Machine-learning estimates for real and hypothetical materials.

Calculations on Li$_{6}$Fe$_{2}$Bi$_{3}$Sb$_{3}$W$_{2}$O$_{24}$ in No. 148 (at 300 kelvin) with ML-r²SCAN+U yield a lattice thermal conductivity in 100 nm grains of 1.85 W/(m K).
Calculations on Cu2Ni2TeSeS2 in I4/mmm with ML-DFT-r2SCAN yield a volume of 18.2 Å³/atom.
With ML-DFT-r2SCAN, we obtain for Nb2 Nd1 O9 Sr3 in P3̄m1 a hydrostatic bulk modulus of 148 GPa.
Calculations on La2Rh3In in R-3m with ML-DFT-r2SCAN yield a states at Fermi level of 0.434 per eV per atom.